Estimates for ideal, clean interfaces

surrogate r2SCAN+rVV10 run on LuMg(100) grown on SmRh(110) finished: work of separation = 2.68 J/m²
surrogate r2SCAN+rVV10 run on ThN(100) grown on TiGe2(001) finished: work of separation = 2.1 J/m²
surrogate r2SCAN+rVV10 run on CsICl2(01-12) grown on Al2Ge2O7(11-1) finished: work of separation = 0.39 J/m²
surrogate r2SCAN+rVV10 run on Pb(001) on LaGaO3(010) (orthorhombic perovskite structure) (remark: this method failed a lab check: a work of adhesion's change between two substrates) finished: work of separation = 1.18 J/m²
surrogate r2SCAN+rVV10 run on Ag(100) grown on ScTaO4(110) (remark: this method failed a lab check: work of separation) finished: work of separation = 0.68 J/m²
surrogate r2SCAN+rVV10 run on ZnGa2O4(110) grown on NaHF2(01-12) finished: work of separation = 0.98 J/m²
surrogate r2SCAN+rVV10 run on VP(10-10) grown on YF3(010) (remark: this method failed a lab check: work of separation) finished: work of separation = 0.29 J/m²
surrogate r2SCAN+rVV10 run on Nb(100) grown on Li(100) finished: work of separation = 1.65 J/m²
surrogate r2SCAN+rVV10 run on ZrPtGe(001) grown on La4O4Se3(100) (remark: this method failed a lab check: work of separation) finished: work of separation = 1.61 J/m²
surrogate r2SCAN+rVV10 run on Ti(0001) grown on ZrPtGe(100) finished: work of separation = 4.2 J/m²
surrogate r2SCAN+rVV10 run on Y5Si3(10-10) grown on CuAl2(110) finished: work of separation = 2.5 J/m²
surrogate r2SCAN+rVV10 run on SrNb4O6(001) grown on TbAs(100) finished: work of separation = 1.68 J/m²